# Surrogate-model predictions for known or invented materials

Task: estimate the ML-r2SCAN+rVV10 result for NaYTiO4 (Pca21).
Answer: mean electron effective mass 1.6 m_e